ML-DFT (r2SCAN) gives orthorhombic Zn2Au3Al in Fmmm, no. 69 an absorption of a small sphere in water (400 to 700 nm) of 12.5 μm²/μm³.

ML-DFT (r2SCAN) predicts that cubic ScAu7 in Fm-3m, no. 225 has an absorption of a small sphere in water (400 to 700 nm) of 21.8 μm²/μm³.

ML-DFT (r2SCAN) predicts that tetragonal IrZn8 in I4/mmm, no. 139 has an absorption of a small sphere in water (400 to 700 nm) of 14.0 μm²/μm³.

ML-DFT (r2SCAN) gives tetragonal BaYPt2 in P4/mmm, no. 123 an absorption of a small sphere in water (400 to 700 nm) of 17.1 μm²/μm³.